{"compound": "triclinic Na2AlCrFe2F12", "space_group": "P-1", "method": "ML-r2SCAN meta-GGA", "hole effective mass along c [m₀]": 36}
{"compound": "tetragonal Y2Al4In9Cu14Ru", "space_group": "P4mm", "method": "ML-r2SCAN meta-GGA", "minimum principal-axis bare plasma energy ħω_p,min [eV]": 3.6}
{"compound": "Sc3Mn2Al", "space_group": "P4/mmm", "method": "ML-r2SCAN meta-GGA", "position of the reflectivity dip [nm]": 474}
{"compound": "orthorhombic CuPd3O4", "space_group": "Cmmm", "method": "ML-r2SCAN+U", "elastic stiffness C66 [GPa]": 32}